Approximate values from a learned model.

Calculations on the SrSnO3/K0.5Na0.5Nb0.5Sb0.5O3 heterojunction, pseudomorphic on BaTiO3(001) with an ML model of a dielectric-dependent hybrid+SOC (remark: this method failed a lab check) yield a VBO (SrSnO3 relative to K0.5Na0.5Nb0.5Sb0.5O3) of -0.29 eV.

With an ML model of a dielectric-dependent hybrid+SOC, we obtain for the β-Al0.5In0.25Ga1.25O3/β-AlIn0.5Ga0.5O3 heterojunction, pseudomorphic on β-Al0.25In0.25Ga1.5O3(010) (remark: this method failed a lab check) a VBO (β-Al0.5In0.25Ga1.25O3 relative to β-AlIn0.5Ga0.5O3) of 0.16 eV.

Calculations on the NaTa0.25Nb0.75O3/SrTi0.25Ge0.75O3 heterojunction, pseudomorphic on PbTiO3(001) with an ML model of a dielectric-dependent hybrid+SOC (remark: this method failed a lab check) yield a VBO (NaTa0.25Nb0.75O3 relative to SrTi0.25Ge0.75O3) of -0.22 eV.

Calculations on SrSnO3/KSbO3 on AgTaO3(001) with an ML model of a dielectric-dependent hybrid+SOC (remark: this method failed a lab check) yield a VBO (SrSnO3 relative to KSbO3) of -0.21 eV.

With an ML model of a dielectric-dependent hybrid+SOC, we obtain for the YScO3/NaTa0.25Nb0.75O3 heterojunction, pseudomorphic on SrZrO3(001) (remark: this method failed a lab check) a VBO (YScO3 relative to NaTa0.25Nb0.75O3) of -0.25 eV.

With an ML model of a dielectric-dependent hybrid+SOC, we obtain for the β-Al1.5Ga0.5O3/β-Al1.25Ga0.75O3 heterojunction, pseudomorphic on β-AlGaO3(001) (remark: this method failed a lab check) a VBO (β-Al1.5Ga0.5O3 relative to β-Al1.25Ga0.75O3) of -0.09 eV.

With an ML model of a dielectric-dependent hybrid+SOC, we obtain for the β-Al1.5Ga0.5O3/β-Al1.25In0.25Ga0.5O3 heterojunction, pseudomorphic on β-Al1.5In0.25Ga0.25O3(010) (remark: this method failed a lab check) a VBO (β-Al1.5Ga0.5O3 relative to β-Al1.25In0.25Ga0.5O3) of 0.00 eV.

Calculations on CaHf0.25Sn0.75O3/SrSnO3 on SrZrO3(001) with an ML model of a dielectric-dependent hybrid+SOC (remark: this method failed a lab check) yield a VBO (CaHf0.25Sn0.75O3 relative to SrSnO3) of 0.01 eV.

With an ML model of a dielectric-dependent hybrid+SOC, we obtain for the K0.5Na0.5NbO3/Ba0.5Ca0.5Sn0.75Ti0.25O3 heterojunction, pseudomorphic on SrTiO3(001) (remark: this method failed a lab check) a VBO (K0.5Na0.5NbO3 relative to Ba0.5Ca0.5Sn0.75Ti0.25O3) of 0.41 eV.

With an ML model of a dielectric-dependent hybrid+SOC, we obtain for the β-AlGaO3/β-Al0.25In0.5Ga1.25O3 heterojunction, pseudomorphic on β-Al0.5In0.25Ga1.25O3(010) (remark: this method failed a lab check) a VBO (β-AlGaO3 relative to β-Al0.25In0.5Ga1.25O3) of -0.14 eV.

Calculations on the SrTiO3/LaAl0.5In0.5O3 heterojunction, pseudomorphic on SrTiO3(001) with an ML model of a dielectric-dependent hybrid+SOC (remark: this method failed a lab check) yield a VBO (SrTiO3 relative to LaAl0.5In0.5O3) of 0.46 eV.

With an ML model of a dielectric-dependent hybrid+SOC, we obtain for the KNb0.25Sb0.75O3/PbHfO3 heterojunction, pseudomorphic on SrTiO3(001) (remark: this method failed a lab check) a VBO (KNb0.25Sb0.75O3 relative to PbHfO3) of -1.51 eV.

Calculations on the β-In0.5Ga1.5O3/β-Al0.25In0.25Ga1.5O3 heterojunction, pseudomorphic on β-AlGaO3(010) with an ML model of a dielectric-dependent hybrid+SOC (remark: this method failed a lab check) yield a VBO (β-In0.5Ga1.5O3 relative to β-Al0.25In0.25Ga1.5O3) of 0.06 eV.

Calculations on β-AlIn0.25Ga0.75O3/β-Al0.75In0.5Ga0.75O3 on β-Ga2O3(001) with an ML model of a dielectric-dependent hybrid+SOC (remark: this method failed a lab check) yield a VBO (β-AlIn0.25Ga0.75O3 relative to β-Al0.75In0.5Ga0.75O3) of -0.26 eV.

With an ML model of a dielectric-dependent hybrid+SOC, we obtain for the K0.5Na0.5NbO3/LaScO3 heterojunction, pseudomorphic on SrTiO3(001) (remark: this method failed a lab check) a VBO (K0.5Na0.5NbO3 relative to LaScO3) of -0.11 eV.

Calculations on Sr0.5Pb0.5TiO3/CaTi0.25Ge0.75O3 on LaAl0.25In0.75O3(001) with an ML model of a dielectric-dependent hybrid+SOC (remark: this method failed a lab check) yield a VBO (Sr0.5Pb0.5TiO3 relative to CaTi0.25Ge0.75O3) of 0.97 eV.